Estimated by a model fitted to DFT

Task: estimate the estimated r2SCAN+rVV10 result for the SrHfO3(010) (Pnma)/AgAlS2(101) (I-42d) interface.
Answer: work of separation 1.48 J/m²